Al0.3125Ga0.6875As0.5625P0.4375/In0.0625Al0.4375Ga0.5As on GaAs(001) | ML-HSE06 + spin-orbit coupling (remark: this method failed a lab check) | valence band offset (Al0.3125Ga0.6875As0.5625P0.4375 relative to In0.0625Al0.4375Ga0.5As) -0.1 eV
SiO(OH)2 (space group P21/c) | ML-DFT-r2SCAN | optical dielectric constant calculated with r2SCAN 2.3
ordered Mg0.75Hg0.25Te (space group P-43m), Ho atom occupying a Hg lattice site (Ho(Hg)) | an ML model of the study of a defect (r²SCAN+rVV10, against HSE06's band edges, with one trapped carrier's self-interaction removed) (remark: further charges may be stable) | E_form (mid-gap Fermi level, growth conditions favoring the defect) 1.0 eV
P-3m1 MgCl2(0001) on Pm-3m SrTiO3(100) | ML-r²SCAN+rVV10 with HSE06 band edges | valence band offset (MgCl2 relative to SrTiO3) -2.3 eV
Ag2CdSiSe2S2 (space group C2), Sr atom occupying an Ag lattice site (Sr(Ag)) | ML-r²SCAN with HSE06 band edges (remark: further charges may be stable) | transition level ε(+/0) measured from the VBM 1.7 eV
NaBRh2S6 (space group Pmn21), (001) slab | ML-DFT-r2SCAN | surface energy per unit area 0.4 J m⁻²
Sc2Mg2Ir4B (space group I4/mmm) | ML-DFT-r2SCAN | enthalpy of formation -0.8 eV atom⁻¹
Sm3Gd3Fe8O21 (space group Cmcm) | ML-r²SCAN+U+rVV10 | enthalpy of formation -2.7 eV atom⁻¹
V3Si(110) (Pm-3n)/MgSiN2(100) (Pna21) stack, fit 2 | ML-r²SCAN+rVV10 with HSE06 band edges (remark: this method failed a lab check) | φBn 2.6 eV
Co(Rh) alloy at 650 K | ML-DFT-r2SCAN | grain-boundary segregation free energy ΔG_seg -0.2 eV
CaNdAlO4 (space group Cmmm), O vacancy defect (Vac(O)) | ML-r²SCAN with HSE06 band edges (remark: further charges may be stable; 4f levels left out) | transition level ε(+/0) measured from the VBM 4.0 eV
Hf2Nb9Tc (space group Pmm2), (001) slab | ML-DFT-r2SCAN | surface energy per unit area 2.2 J m⁻²
BaMgAl3 (space group I4mm), (001) slab | ML-DFT-r2SCAN | surface energy per unit area 0.9 J m⁻²
a-Se51Ta43S6 | ML-r²SCAN+rVV10 (remark: a learned potential made the glass) | energy of formation from the elements -0.8 eV atom⁻¹
KIn2UCl8 (space group P2/m) | ML-r²SCAN+rVV10 | effective mass of a hole (m*h) 2.1 m0
Ac3Au3As4 (space group I-43d) | ML-DFT-r2SCAN | electron effective mass 0.19 m0